Output of a DFT surrogate for possibly hypothetical materials (not simulated directly):

With ML-HSE, we obtain for the (0001) facet of A-type samaria (from the bulk band edges) (remark: 4f levels left out) an ionization potential of 6.90 eV.